Within ML-r2SCAN+rVV10, monolayer PtS2 on As(0001) is found to have a work per unit area to rigidly separate the interface of 0.28 J/m².
an o-Zr₃N₄ (101)/tetragonal Cu₂ZnGeS₄ (001) junction was studied in ML-r2SCAN+rVV10 with HSE06 band edges, where its barrier height for holes going from Zr₃N₄ to Cu₂ZnGeS₄ equals -0.29 eV.
The (010) surface of Sc4Mg5In (space group C2/m) was studied in ML-r²SCAN, where its E_surf equals 1.09 J/m².
The (112) surface of InSn (space group P4/mmm) was studied in ML-r2SCAN+rVV10, where its vacuum work function equals 4.08 eV.
Within ML-r²SCAN, amorphous Ge₁₉S₆₃Sb₈Se₁₀ (remark: a learned potential made the glass) is found to have an εs of 7.7.
Within ML-r2SCAN+U, yttrium niobate (YNbO₄) (space group Cmcm) is found to have an enthalpy of formation of -3.31 eV atom⁻¹.
Lu₂Mn₂NiO₁₂P₂ (space group C2/m) was studied in ML-r2SCAN+U, where its hole eff. mass equals 8.8 m_0.
Within an ML model of the study of a defect (r2SCAN+rVV10, against HSE06's band edges), interstitial Ba in Nd3Cu3Bi4 (space group I-43d) (remark: further charges may be stable) is found to have a formation energy of the defect with the Fermi level at mid-gap, under growth conditions that favour it of 6.48 eV.